Estimated by a model fitted to DFT

crystal & symmetry & system & theory & result \\
\hline
zircon, ZrSiO4 & - & Hf interstitial with charge +2 & estimated r2SCAN & migration barrier 0.61 eV \\
ZnTe & F-43m & F migration by the vacancy mechanism, zinc-blende, on Te's site, paired with a vacancy of Te, charge +1 & ML-predicted r2SCAN & energy barrier for diffusion (excluding formation) 1.84 eV \\
HfSiO4 & - & Ag_i, q = +2, zircon-type & ML-predicted HSE06 & migration barrier 0.32 eV \\
α-Al2O3 & - & Pd interstitial [+3] & surrogate r2SCAN & migration energy 3.18 eV \\
C & - & mobile interstitial W in the +1 charge state, diamond-cubic & surrogate r2SCAN & energy barrier for diffusion (excluding formation) 2.94 eV \\
LaAlO3 & R-3c & Ta atom at an interstitial site, q = +1, rhombohedral & ML-estimated HSE06 & activation energy for migration 1.46 eV \\
wurtzite BeO & - & C in interstitial configuration, q = 0 & ML-predicted r2SCAN & rate-limiting migration barrier 1.69 eV \\
3C-SiC & - & P_int in the +5 charge state & ML-estimated HSE06 & migration barrier 3.61 eV \\
ZnSe & F-43m & interstitial Pd atom carrying total charge 0, zinc-blende & estimated r2SCAN & long-range migration barrier 0.4 eV \\
ZnO & P63mc & migration of interstitial Si, wurtzite, charge +2 & ML-estimated r2SCAN & migration energy 0.99 eV \\
Sc2O3 & - & diffusing Sb interstitials in the +3 charge state, bixbyite & ML-estimated HSE06 & migration barrier 1.84 eV \\
zinc-blende ZnS & - & Al on the Zn site paired with a Zn vacancy with charge -1 & ML-HSE06 & migration enthalpy 1.64 eV \\